Machine-learned estimates follow: all values approximate what the named method would give, and none is a calculation or measurement. Some random noise has been added.

For the work of separation for an overlayer of Au(111) on BeO(11-20) (wurtzite structure) with O at a coverage of 0.87 ML at the buried interface (remark: not checked against measurements), the estimated r2SCAN value is about 0.1 J/m2.
Estimated work of separation after relaxation for the Ag(111)/PdCoO2(01-12) (delafossite structure) boundary decorated with a sheet density of 2.3e14 Cl atoms per cm² (remark: not checked against measurements) (estimated r2SCAN): about 0.5 J/m².
Turning to Au(001) on Si-ended CoSi(111) (FeSi structure) with Cl at an areal density of 11.3 nm^-2 between them (remark: not checked against measurements), the estimated r2SCAN relaxed work of separation (impurity left on the energetically preferred surface) amounts to 0.6 J/m².
System: the Al(001)/TiO2(110) (rutile structure) junction incorporating F at an areal density of 4.2 nm^-2 (remark: not checked against measurements); functional: estimated r2SCAN; relaxed work of separation (cost per unit area of detaching the film, with the impurity on the more favourable face): 1.5 J/m2.
If estimated r2SCAN is used for an interface holding N at an areal density of 5.7 nm^-2 between TiN(001) and CrB-type VB(111) (remark: not checked against measurements), the resulting relaxed work of separation (impurity left on the energetically preferred surface) is 0.94 J/m2.
The estimated r2SCAN+rVV10 prediction for the relaxed work of separation (cost per unit area of detaching the film, with the impurity on the more favourable face) of La2O3(0001) (A-type sesquioxide structure) coated with Co(0001), with P at a coverage of 0.43 ML at the boundary (remark: this method failed a lab check: a work of adhesion's change between two substrates) is 0.62 J/m².
For Ru(0001) bonded to andalusite-type Al2SiO5(001) with a sheet density of 4.9e14 N atoms per cm² in between (remark: not checked against measurements), we find the estimated r2SCAN work of separation to be 0.5 J/m².
With estimated r2SCAN, the impurity-modified work of separation for Pt(001) on Pd-ended PdCoO2(0001) (delafossite structure) with 3.6 N atoms per square nanometre between them (remark: not checked against measurements) is about 3.0 J/m2.
Property: relaxed adhesion energy (work per area to split the interface, minimized over which surface keeps the impurity); system: Cr(110)/HfO2(111) (baddeleyite structure) with C at a coverage of 0.12 ML between film and substrate (remark: not checked against measurements); estimated r2SCAN value: 1.6 J/m2.
For the Pd(001)/rutile-type IrO2(110) boundary decorated with 3.0 O atoms per square nanometre (remark: this method has passed no lab check, and failed one on pairs that react), the interfacial work of separation expected from estimated r2SCAN+rVV10 is 2.5 J/m².
The short answer is that the estimated r2SCAN relaxed separation work (lower of the values for leaving the impurity on the film or on the substrate) for the Sn(100)/AlF3(01-12) (rhombohedral trifluoride structure) junction incorporating S impurities at 6.2e14 cm⁻² (remark: not checked against measurements) is 0.35 J/m2.
With estimated r2SCAN, the relaxed film-substrate work of separation for an interface holding 13.5 atoms/nm² of H between Sn(100) and W-ended CuAl2-type W2B(001) (remark: not checked against measurements) is about 0.8 J/m2.
The estimated r2SCAN+rVV10 number for the separation energy per unit area (after relaxation, impurity kept on the side that minimizes the energy) of a film of La(111) on CaF2(110) (fluorite structure) with 1.0e15 atoms/cm² of S at the interface (remark: this method failed a lab check: a work of adhesion's change between two substrates) is 0.87 J/m2.
Checked the estimated r2SCAN+rVV10 separation energy per unit area (after relaxation, impurity kept on the side that minimizes the energy) for NaF(001) (rock salt structure) coated with In(101), with Al at an areal density of 7.0 nm^-2 at the boundary (remark: this method failed a lab check: a work of adhesion's change between two substrates) and got 0.6 J/m2.
The estimated r2SCAN+rVV10 functional places the work of separation after relaxation for lithium metasilicate-type Li2SiO3(100) coated with Ir(001), with Cl at 0.80 monolayer coverage at the boundary (remark: this method failed a lab check: a work of adhesion's change between two substrates) at 0.47 J/m².
Applied to Cu(111) on Ti-ended aluminium diboride-type TiB2(0001) with a sheet density of 5.6e14 H atoms per cm² where the two meet (remark: this method has passed no lab check, and failed one on pairs that react), estimated r2SCAN+rVV10 gives the relaxed adhesion energy (work per area to split the interface, minimized over which surface keeps the impurity) as 3.2 J/m².
Estimated r2SCAN+rVV10 predicts the work of separation (relaxed, with the impurity staying on whichever surface gives the lower energy) for Cu(111) in contact with bixbyite-type Y2O3(110) across an interface containing a sheet density of 1.1e15 Mg atoms per cm² (remark: this method failed a lab check: a work of adhesion's change between two substrates) to be about 1.1 J/m2.
